# Output of a DFT surrogate for possibly hypothetical materials (not simulated directly)

Calculations on a ZrB12 (110) contact to CdO (100) with ML-r2SCAN+rVV10 with HSE06 band edges (remark: this method failed a lab check) yield a p-type Schottky barrier of 2.13 eV.

Calculations on a Ti3Ge (110) contact to CdP2 (100) with ML-r2SCAN+rVV10 with HSE06 band edges (remark: this method failed a lab check) yield a p-type Schottky barrier of 1.20 eV.

With ML-r2SCAN+rVV10 with HSE06 band edges, we obtain for a Cu (100) contact to Te3SeO8 (001) (remark: this method failed a lab check) a p-type Schottky barrier of 2.98 eV.

Calculations on P63/mmc Zr2InN(0001) on P63/mmc InGaO3(11-20) with ML-r2SCAN+rVV10 with HSE06 band edges (remark: this method failed a lab check) yield a p-type Schottky barrier of 3.56 eV.

With ML-r2SCAN+rVV10 with HSE06 band edges, we obtain for I4/mmm VNi3(001) on P21/c NdS2(100) (remark: this method failed a lab check; 4f levels left out) a p-type Schottky barrier of 1.37 eV.

Calculations on an IrGe4 (0001) contact to Na3P (10-10), coincidence cell 3 with ML-r2SCAN+rVV10 with HSE06 band edges (remark: this method failed a lab check) yield a p-type Schottky barrier of 1.10 eV.

With ML-r2SCAN+rVV10 with HSE06 band edges, we obtain for a TaGe2 (10-10) contact to hexagonal GaN (10-10) (remark: this method failed a lab check) a p-type Schottky barrier of 2.26 eV.

Calculations on a ScB2 (0001) contact to AgLaOS (001) with ML-r2SCAN+rVV10 with HSE06 band edges (remark: this method failed a lab check) yield a p-type Schottky barrier of 1.44 eV.

With ML-r2SCAN+rVV10 with HSE06 band edges, we obtain for a MoSi2 (110) contact to cubic GeTe (110) (remark: this method failed a lab check) a p-type Schottky barrier of -0.06 eV.

Calculations on an Au (111) contact to Cu2HgSiS4 (010) with ML-r2SCAN+rVV10 with HSE06 band edges (remark: this method failed a lab check) yield a p-type Schottky barrier of 1.06 eV.

With ML-r2SCAN+rVV10 with HSE06 band edges, we obtain for a MnPt (110) contact to AlGaN2 (010) [wurtzite (10-10)] (remark: this method failed a lab check) a p-type Schottky barrier of 2.15 eV.

With ML-r2SCAN+rVV10 with HSE06 band edges, we obtain for a Ti3Al (0001) contact to BaSiO3 (001) (remark: this method failed a lab check) a p-type Schottky barrier of 5.61 eV.